Properties predicted by machine learning.

[ML-r2SCAN+rVV10] La4Gd8P2N4O9 in P-1, triclinic: theoretical density = 7.2 g cm⁻³
[ML-r²SCAN] Fe3Al10 intermetallic in Im-3m, cubic: theoretical density = 3.8 g cm⁻³
[ML-HSE06+D3] SiPO in Pnna, orthorhombic: theoretical density = 2.6 g cm⁻³
[ML-r²SCAN] MgNb2Ru2 in P4/mbm: theoretical density = 8.2 g cm⁻³